Rough figures, taken from calculations and perturbed at random.

Modelling the Σ5(210) grain boundary of Cu doped interstitially with O at site 1 with approximate r2SCAN, one finds that the segregation energy normalized by the number of defects is about -1.0 eV.
With approximate r²SCAN (VASP, relaxed, spin orbit: False), the electron SBH shift for sample 11 of silicon contacted by amorphous Ti$_{0.50}$Si$_{0.50}$ with the Si atom at site 4 of plane 4 (adjacent to 1 Ti and 4 Si) replaced by In is 0.4 eV.
For the p-type SBH for the fcc Co(100)/orthorhombic LiB$_3$O$_5$(100) interface (remark: this method failed a lab check: a barrier's change between two metals on one substrate), the approximate r²SCAN+rVV10 with HSE06 band edges value is about 4.5 eV.
The approximate r2SCAN number for the energy of the lowest-lying structure found with net charge -1 and pair distance 4.14 Å, referenced to the closest pair of a pair made of Se-site P and W-site Mo (P$_\text{Se}$–Mo$_\text{W}$) in 2H-WSe$_2$ (P6$_3$/mmc) is about -0.12 eV.
What does approximate r2SCAN give for the E$_m$ in the (0 1 0) plane (upper bound) of interstitial Cu (Cu$_\text{i}$) diffusion in ordered Hf$_{0.5}$Zr$_{0.5}$O$_2$ (Pc, ordered ferroelectric, singly positive)? 1.5 eV.
